cubic lanthanum platinum bismuthide (LaPtBi) [F-43m], (100) face; ML-r²SCAN+rVV10; surface formation energy 1.1 J/m²
orthorhombic Al2 O6 W1 (130) [Pbcn]; ML-DFT-r2SCAN; surface formation energy 1.3 J/m²
ScMoN3 [Pna21], (100) surface; ML-DFT-r2SCAN; surface formation energy 1.4 J/m²
tetragonal Ni2 Sb1 Sn1 Sr1 (100) [P4/nmm]; ML-r²SCAN+rVV10; surface formation energy 1.1 J/m²